formula & symmetry & functional & incompressibility [GPa] \\
\hline
PdInSn & F-43m & ML-r²SCAN+rVV10 & 96 \\
Sr$_3$Cu$_2$Al$_7$ & R-3m & ML-DFT-r2SCAN & 63 \\